Note: every value here is a machine-learned estimate of the named method's result; none was calculated or measured. Some random noise has been added.

For the binding energy (cost of moving the two defects far apart, all species neutral) of the C_Se substitutional defect and Ge on the Zn sublattice in adjacent positions in the zinc-blende ZnSe lattice, surrogate HSE06 yields about 4.23 eV.
With the surrogate HSE06 functional, the neutral-pair binding energy (positive when the pair is more stable than its separate neutral parts) for the Br_O substitutional defect as a nearest neighbour of a vacancy left by a missing O atom in ZnO works out to about 0.22 eV.
According to surrogate HSE06, the pair binding energy for Sr on the Si sublattice and a single Mn interstitial in adjacent positions in the Si lattice (remark: all defects neutral) equals 2.6 eV.
When a vacancy decorated with one Ga on adjacent substitutional sites in Si (Fd-3m) with a single B interstitial attached (remark: all defects neutral) is treated with surrogate HSE06, the interstitial trapping energy is about 6.7 eV.
Applied to Rh(001) in contact with TiO2(110) (rutile structure) across an interface containing 8.5e14 atoms/cm² of C (remark: this method failed a lab check: a work of adhesion's change between two substrates), surrogate r2SCAN+rVV10 gives the relaxed work of adhesion as 1.2 J/m2.
Surrogate r2SCAN predicts the relaxed work of separation for the Ni(001)/TiO2(110) (rutile structure) junction incorporating 11.8 atoms of O per square nanometre (remark: not checked against measurements) to be about 0.5 J/m².
This section concerns Rh(111) on KBr(001) (rock salt structure) with 3.5 S atoms per square nanometre trapped beneath the film (remark: not checked against measurements), whose interfacial work of separation in surrogate r2SCAN is 0.0 J/m2.
For the work of separation after relaxation of the Pd(001)/rock salt-type CaO(001) boundary decorated with 1.1e15 atoms/cm² of C (remark: not checked against measurements), surrogate r2SCAN yields 0.57 J/m2.
For a system consisting of an interface holding 1.0e15 S atoms per square centimetre between Cr(110) and VC(001) (rock salt structure) (remark: this method has passed no lab check, and failed one on pairs that react), the surrogate r2SCAN+rVV10 relaxed work of separation (cost per unit area of detaching the film, with the impurity on the more favourable face) is about 0.5 J/m2.
If surrogate r2SCAN is used for Ru(0001) deposited over O impurities at 2.5e14 cm⁻² on tugarinovite-type MoO2(010) (remark: not checked against measurements), the resulting work of separation after relaxation is 0.9 J/m2.
Modelling Ag substituting for Ga next to the Ga vacancy in GaN (P63mc) with surrogate HSE06, one finds that the binding energy (neutral pair relative to its separate neutral parts, positive if bound) is 0.6 eV.
[surrogate HSE06] The association energy (energy released on pairing, with all species neutral) for the product of the H interstitial falling into a vacancy on the La sublattice in La2O3 (P-3m1) is about 4.1 eV.
Estimated neutral-pair binding energy for substitutional Sr on the Y site adjacent to the H_i defect in bixbyite Y2O3 (surrogate HSE06): about 5.1 eV.
System: the Te_O substitutional defect directly beside a single Al atom replacing Zr in zircon, ZrSiO4; functional: surrogate HSE06; pair binding strength (energy by which the neutral pair lies below its separate neutral constituents): about 3.32 eV.
Q: What is the surrogate HSE06 defect-defect binding energy for Mn at an interstitial site captured by a vacancy left by a missing Ce atom in CeO2 (Fm-3m) (remark: all defects neutral)? A: about 5.59 eV.
Next is the dopant-decorated vacancy Te2V in Si (Fd-3m) after capturing an interstitial Ru atom (remark: all defects neutral), where surrogate HSE06 puts the interstitial trapping energy at 2.2 eV.
